Neural-network predictions for possibly hypothetical materials (not simulated directly)

We ran ML-r2SCAN with HSE06 band edges on the AuCu/Si(110) interface (remark: this method failed a lab check) and found that its electron barrier height is 0.66 eV.
We ran an ML model of a dielectric-dependent hybrid with spin–orbit coupling on Ca$_{0.5}$Pb$_{0.5}$TiO$_3$/KNbO$_3$ (substrate: BiGaO$_3$(001)) (remark: this method failed a lab check) and found that its conduction band discontinuity ΔE$_c$ (positive if higher in KNbO$_3$) is -0.71 eV.
We ran ML-r2SCAN+rVV10 on Ag3 Hf3 S8 (No. 166) and found that its ħω_p is 1.65 eV.
We ran ML-r2SCAN with HSE06 band edges on Si on Sb's site in CsSb(PO4)2 (P-3) (in the growth that favours it most) (remark: further charges may be stable) and found that its defect formation energy E^f for a mid-gap Fermi level is 0.82 eV.
We ran ML-r2SCAN meta-GGA on Mg2Al4ZrTiN8 (P1) and found that its predicted bandgap energy is 3.41 eV.
When SrMg2N2 (P-3m1) is calculated with ML-r2SCAN meta-GGA, the high-frequency dielectric constant ε$_∞$ is 5.31.
When C$_5$H$_8$OBr$_2$F$_4$(11$\bar{2}$) (No. 15) is calculated with ML-r2SCAN+rVV10, the specific surface energy is 0.12 J m-2.
We ran ML-HSE06 hybrid DFT on La1 S6 Sc3 (No. 36) and found that its predicted bandgap energy is 2.27 eV.
When Ru3 Tb1 Zn2 (No. 164) is calculated with ML-r2SCAN meta-GGA, the bulk modulus is 160 GPa.
We ran ML-r2SCAN+rVV10 on Cmce LaOS(110) on Cm AlGa3N4(010) [wurtzite (11-20)] (remark: this method failed a lab check) and found that its work of separation is 1.06 J m-2.
When TaSi3 on amorphous ZrO2 with 7 O/nm² between them is calculated with ML-r2SCAN meta-GGA (remark: a learned potential made the glass), the unrelaxed work of adhesion is 2.74 J m-2.
When Ba0.5Pb0.5HfO3/Sr0.5Pb0.5HfO3 on SrHfO3(001) is calculated with an ML model of a dielectric-dependent hybrid with spin–orbit coupling (remark: this method failed a lab check), the valence band discontinuity ΔE$_v$ (positive if higher in Ba$_{0.5}$Pb$_{0.5}$HfO$_3$) is -0.27 eV.
We ran ML-r2SCAN+D3 on amorphous Sb$_{0.39}$S$_{0.28}$As$_{0.24}$Se$_{0.09}$ (remark: a learned potential made the glass) and found that its predicted E$_g$ excluding tail states is 1.33 eV.
When O8 V2 Zn1 Zr1 (No. 3) is calculated with ML-HSE06 hybrid DFT, the static ε$_r$ is 26.3.
We ran ML-r2SCAN+rVV10 on Ni$_2$Si(101) on ZnAl$_2$Te$_4$(100) (remark: this method failed a lab check) and found that its work of separation is 1.23 J m-2.
We ran ML-HSE06 hybrid DFT on Ni on Zn's site in Mg3ZnO4 (Cm) (remark: further charges may be stable) and found that its charge-state transition level (0/1-) referenced to the VBM is 4.22 eV.
We ran ML-r2SCAN+D3 on amorphous Se$_{0.56}$As$_{0.15}$Si$_{0.15}$Sb$_{0.14}$ (remark: a learned potential made the glass) and found that its energy of formation (E$_{form}$) is -0.22 eV/atom.
We ran ML-r2SCAN meta-GGA on Gd2Ge2O7 (P1) and found that its enthalpy of formation is -2.76 eV/atom.
We ran ML-r2SCAN meta-GGA on amorphous Si62Y21Al17 oxynitride with 20% N (remark: a learned potential made the glass) and found that its static dielectric constant ε$_0$ is 8.5.
We ran ML-r2SCAN+rVV10 on Fm-3m K2SnCl6(110) on Pm-3m Sr3BiN(110) (remark: this method failed a lab check) and found that its work of separation is 1.14 J m-2.
When Sr2InMoO6 (I4/mmm) is calculated with ML-HSE06, on the structure from r2SCAN+rVV10, the optical dielectric constant ε$_∞$ calculated with HSE06 is 4.44.
When N2 Pb1 Ti3 (No. 194) is calculated with ML-HSE06 hybrid DFT, the predicted bandgap energy is 0.00 eV.
When ordered Sn$_{0.25}$Ge$_{0.5}$Si$_{0.25}$ (No. 122) is calculated with ML-HSE06 hybrid DFT, the high-frequency dielectric constant ε$_∞$ is 15.1.
We ran ML-GW (G0W0@HSE06) on S5 Si2 Sr1 (No. 167) and found that its predicted bandgap energy is 4.98 eV.
When B2 Ir5 Mg2 Ni1 (No. 127) is calculated with ML-r2SCAN meta-GGA, the enthalpy of formation is -0.42 eV/atom.
We ran ML-r2SCAN meta-GGA on a BaRu/amorphous HfO$_2$ gate stack (remark: a learned potential made the glass; this method failed a lab check) and found that its Φ$_m$,eff is 3.30 eV.
When β-Al$_{0.5}$Ga$_{1.5}$O$_3$/β-AlIn$_{0.5}$Ga$_{0.5}$O$_3$ (substrate: β-Al$_{0.25}$Ga$_{1.75}$O$_3$(001)) is calculated with an ML model of a dielectric-dependent hybrid with spin–orbit coupling (remark: this method failed a lab check), the valence band discontinuity ΔE$_v$ (positive if higher in β-Al$_{0.5}$Ga$_{1.5}$O$_3$) is -0.07 eV.
We ran ML-HSE06 hybrid DFT on a Zr-on-K antisite defect (Zr$_\text{K}$) in K1 O5 V1 Zr1 (No. 15) (remark: further charges may be stable) and found that its charge-state transition level (1+/0) referenced to the VBM is 3.79 eV.
When the Al(111)/Ga-terminated 211 MAX-type Ti$_2$GaC(0001) interface is calculated with ML-r2SCAN+rVV10 (remark: this method failed a lab check), the work of separation is 2.16 J m-2.
When a neutral missing Sc atom (V$_\text{Sc}$) in spinel Sc$_2$ZnSe$_4$ (Sc-rich) is calculated with ML-r2SCAN+rVV10, the defect formation energy is 7.76 eV.
We ran ML-r2SCAN+rVV10 on amorphous Se$_{0.91}$Sn$_{0.06}$Si$_{0.03}$ (remark: a learned potential made the glass) and found that its volumetric mass density is 4.26 g/cm³.
We ran ML-r2SCAN meta-GGA on Ge1 N6 Ti2 W1 (No. 9) and found that its high-frequency dielectric constant ε$_∞$ is 9.8.